Estimates for ideal, clean interfaces

Pnma PdGe(111) on Pm-3m CoAl(100) by estimated r2SCAN+rVV10 → work of separation 4.78 J/m²
trigonal La2O3(01-11) covered by TeO2(100) by estimated r2SCAN+rVV10 → work of separation 0.77 J/m²
Fm-3m Pb(110) on R-3 Mo3Te4(11-20) by estimated r2SCAN+rVV10 → work of separation 0.99 J/m²
Ta(110) covered by Co2B(110) by estimated r2SCAN+rVV10 → work of separation 5.18 J/m²
HfB2(11-20) covered by W2B(101) by estimated r2SCAN+rVV10 → work of separation 5.39 J/m²
Pm-3m RuAl(110) on R3m KNO3(11-20) by estimated r2SCAN+rVV10 (remark: this method failed a lab check: work of separation) → work of separation 0.89 J/m²
hexagonal CdSe(0001)A covered by TiSi2(010) (Fddd) by estimated r2SCAN+rVV10 (remark: this method failed a lab check: work of separation) → work of separation 1.09 J/m²
1T'-MoTe2(001) covered by LaCd(110) by estimated r2SCAN+rVV10 → work of separation 1.33 J/m²
TaN(11-20) (P-6m2) covered by Ta5Si3(110) by estimated r2SCAN+rVV10 → work of separation 4.19 J/m²
TiTc(111) covered by YbIn(100) by estimated r2SCAN+rVV10 → work of separation 3.34 J/m²
BaZnF4(010) covered by PrPt2(100) by estimated r2SCAN+rVV10 (remark: this method failed a lab check: work of separation) → work of separation 0.88 J/m²
LaOF(101) covered by YSe(100) by estimated r2SCAN+rVV10 (remark: this method failed a lab check: work of separation) → work of separation 0.9 J/m²